Estimated by a model fitted to DFT

With ML-predicted HSE06, we obtain for a complex of the Cu_i defect and F occupying one O site at nearest-neighbour separation in sapphire (Al2O3) (remark: shallow levels aren't counted) a E(0/-2) − E_VBM of 7.57 eV.

With surrogate HSE06, we obtain for one W atom in place of a host Zr atom with H at an interstitial site as its nearest neighbour in monoclinic ZrO2 (remark: shallow levels aren't counted) a transition level above valence band (+3/+2) of 2.82 eV.

With surrogate HSE06, we obtain for the nearest-neighbour pair of substitutional Ag on the Si site and Ga occupying one Si site in α-quartz SiO2 (remark: shallow levels aren't counted) a transition level above valence band (+1/0) of 0.5 eV.

Calculations on a complex of an extra Ni atom between lattice sites and one K atom in place of a host Si atom at nearest-neighbour separation in silicon with ML-estimated HSE06 (remark: shallow levels aren't counted) yield a +2/+1 level relative to the VBM of 0.06 eV.

Calculations on substitutional phosphorus on the hafnium sublattice beside phosphorus on the hafnium site in monoclinic HfO2 with ML-estimated HSE06 (remark: shallow levels aren't counted) yield a -2/-4 charge-state transition energy above the VBM of 5.17 eV.